ML estimates for possibly hypothetical materials

Formula, Symmetry, Theory, Hole density of states mass [m_e]
Ba16Sr8W7C4N30, P-1, ML-r2SCAN, 7.2
ordered Ba0.5Sr0.5La2ZnS5, "C2, no. 5", ML-r2SCAN, 1.45
SrCa3CdO5, "R3m, no. 160", ML-r2SCAN, 5.6
RbMnTiBr6, "C2, no. 5", ML-r2SCAN+U+rVV10, 8.2